- MgPtGeAg [F-43m]: ML-r²SCAN absorption cross section per unit volume of a small sphere in water from 400 to 700 nm 16 μm²/μm³
- NiPd3Cu2 [Cmmm]: ML-r²SCAN absorption cross section per unit volume of a small sphere in water from 400 to 700 nm 18 μm²/μm³
- Zn₂Bi₃Ni₂ [P1̄, no. 2]: ML-r²SCAN absorption cross section per unit volume of a small sphere in water from 400 to 700 nm 13 μm²/μm³
- Ga₂NiGe [Fm3̄m, no. 225]: ML-r²SCAN absorption cross section per unit volume of a small sphere in water from 400 to 700 nm 9 μm²/μm³
- La6Ni2Ir [P21/c]: ML-r²SCAN absorption cross section per unit volume of a small sphere in water from 400 to 700 nm 18 μm²/μm³
- ZrTlS₂ [R3̄m, no. 166]: ML-r²SCAN absorption cross section per unit volume of a small sphere in water from 400 to 700 nm 11 μm²/μm³
- Rb2SrMn8In4Cu9 [Cm]: ML-r²SCAN absorption cross section per unit volume of a small sphere in water from 400 to 700 nm 19 μm²/μm³
- CaLa4Sb5 [Immm]: ML-r²SCAN+rVV10 absorption cross section per unit volume of a small sphere in water from 400 to 700 nm 13 μm²/μm³
- Ga₉Co₂Sr [P6/mmm, no. 191]: ML-r²SCAN absorption cross section per unit volume of a small sphere in water from 400 to 700 nm 10 μm²/μm³
- ZrHfCS [P6₃mc, no. 186]: ML-r²SCAN absorption cross section per unit volume of a small sphere in water from 400 to 700 nm 21 μm²/μm³
- Ga₃Au₄Y [R3̄m, no. 166]: ML-r²SCAN absorption cross section per unit volume of a small sphere in water from 400 to 700 nm 15 μm²/μm³
- Rb2NaAg2I7 [I4/mmm]: ML-r²SCAN+rVV10 absorption cross section per unit volume of a small sphere in water from 400 to 700 nm 8.2 μm²/μm³
- RhLa₂Ca [P2₁/m, no. 11]: ML-r²SCAN absorption cross section per unit volume of a small sphere in water from 400 to 700 nm 24 μm²/μm³
- Au3Zn2Si2 [C2/m]: ML-r²SCAN absorption cross section per unit volume of a small sphere in water from 400 to 700 nm 14 μm²/μm³
- Sr₂Pt₄Ge₃Bi [P4̄m2, no. 115]: ML-r²SCAN absorption cross section per unit volume of a small sphere in water from 400 to 700 nm 26 μm²/μm³
- Ru₉SnCo₁₆Fe₄ [P4/mmm, no. 123]: ML-r²SCAN absorption cross section per unit volume of a small sphere in water from 400 to 700 nm 10 μm²/μm³
- IrFeMg₂P₂ [Ibam, no. 72]: ML-r²SCAN absorption cross section per unit volume of a small sphere in water from 400 to 700 nm 13 μm²/μm³
- HoCo6Cu4 [P-6m2]: ML-r²SCAN absorption cross section per unit volume of a small sphere in water from 400 to 700 nm 16 μm²/μm³
- Zn₃Pt₄MgCa₂ [P4̄m2, no. 115]: ML-r²SCAN absorption cross section per unit volume of a small sphere in water from 400 to 700 nm 21 μm²/μm³
- SnVS [P4/nmm, no. 129]: ML-r²SCAN+rVV10 absorption cross section per unit volume of a small sphere in water from 400 to 700 nm 15 μm²/μm³
- AlAg₇ [Fm3̄m, no. 225]: ML-r²SCAN absorption cross section per unit volume of a small sphere in water from 400 to 700 nm 27 μm²/μm³
- Zr₃LuAg₂Se₆ [C2/m, no. 12]: ML-r²SCAN absorption cross section per unit volume of a small sphere in water from 400 to 700 nm 15 μm²/μm³
- ScZr₂Mg [P4/mmm, no. 123]: ML-r²SCAN absorption cross section per unit volume of a small sphere in water from 400 to 700 nm 16 μm²/μm³
- Pt₂₅Ti₃ [P2/m, no. 10]: ML-r²SCAN absorption cross section per unit volume of a small sphere in water from 400 to 700 nm 10 μm²/μm³